Machine-learning estimates, not calculations

{"formula": "zinc-blende GaSb", "case": "nearest-neighbor pair of substitutional chlorine on the antimony sublattice and an Al_Ga substitution", "xc": "surrogate HSE06", "binding energy for E_F pinned at mid-gap [eV]": 0.35}
{"formula": "2H-MoS2", "case": "complex of substitutional potassium on the molybdenum sublattice and rhenium in place of one molybdenum atom", "xc": "surrogate HSE06", "complex binding energy for total charge -2 [eV]": 1.36}
{"formula": "α-Al2O3", "case": "Cd_Al substitutional defect and Li on the Al sublattice on neighbouring sites", "xc": "ML-estimated HSE06", "energy lowering upon pairing, Cd_Al(-1) + Li_Al(0) → Cd_Al–Li_Al(-1) [eV]": 0.55}
{"formula": "β-Si3N4", "sg": "P63/m", "case": "Mn_Si-Zr_Si complex", "xc": "ML-HSE06", "pair binding energy (Mn_Si(-2) + Zr_Si(-1) → Mn_Si–Zr_Si(-3)) [eV]": -0.56}
{"formula": "monoclinic HfO2", "case": "Al_Hf-Hf_i complex", "xc": "ML-HSE06", "binding energy (positive if they attract) (Fermi level at mid-gap) [eV]": 2.4}
{"formula": "3C-SiC", "case": "Br on C's site next to Br on C's site", "xc": "surrogate HSE06", "defect-pair binding energy for Br_C(+3) + Br_C(+3) → Br_C–Br_C(+6) [eV]": -2.95}
{"formula": "wurtzite BeO", "sg": "P63mc", "case": "F_O-Cl_i pair", "xc": "estimated HSE06", "charge-neutral pair binding energy [eV]": 4.87}
{"formula": "HfZrO4", "sg": "Pc", "case": "nearest-neighbour configuration of one Al atom in place of a host Zr atom and the Li interstitial, an ordered alloy", "xc": "ML-estimated HSE06", "binding energy (positive if they attract) (Al_Zr(0) + Li_i(+1) → Al_Zr–Li_i(+1)) [eV]": 0.56}
{"formula": "β-Ga2O3", "case": "chlorine atom occupying an oxygen site paired with a potassium atom occupying a gallium site", "xc": "ML-estimated HSE06", "pair binding energy (Cl_O(+1) + K_Ga(0) → Cl_O–K_Ga(+1)) [eV]": 0.77}
{"formula": "rutile SnO2", "sg": "P42/mnm", "case": "Sb occupying one Sn site next to Ge occupying one Sn site", "xc": "ML-HSE06", "complex binding energy with E_F at mid-gap [eV]": 0.02}
{"formula": "rutile TiO2", "case": "one P atom in place of a host O atom immediately neighbouring substitutional Y on the Ti site", "xc": "ML-HSE06", "binding energy (positive if they attract) (P_O(+7) + Y_Ti(-1) → P_O–Y_Ti(+6)) [eV]": 0.67}
{"formula": "wurtzite ZnO", "case": "Cu-on-Zn substitution immediately neighbouring Mn substituting for Zn", "xc": "surrogate HSE06", "binding energy (positive if they attract) (Cu_Zn(0) + Mn_Zn(+2) → Cu_Zn–Mn_Zn(+2)) [eV]": 0.27}
{"formula": "alpha-quartz SiO2", "sg": "P3221", "case": "P on the O sublattice immediately neighbouring substitutional Zn on the Si site", "xc": "ML-HSE06", "pair binding energy (P_O(+1) + Zn_Si(-2) → P_O–Zn_Si(-1)) [eV]": 3.42}
{"formula": "wurtzite GaN", "sg": "P63mc", "case": "complex of a single C atom replacing Ga and the Mn_i defect at nearest-neighbour separation", "xc": "ML-HSE06", "defect-pair binding energy for C_Ga(+1) + Mn_i(+1) → C_Ga–Mn_i(+2) [eV]": 1.61}
{"formula": "wurtzite AlN", "sg": "P63mc", "case": "substitutional Na on the Al sublattice beside As substituting for N", "xc": "ML-estimated HSE06", "fixed-charge binding energy for As_N(+1) + Na_Al(-1) → As_N–Na_Al(0) [eV]": 2.4}
{"formula": "silicon", "case": "Cu_i-Li_i pair", "xc": "ML-estimated HSE06", "pair binding energy at total charge +2 [eV]": -0.23}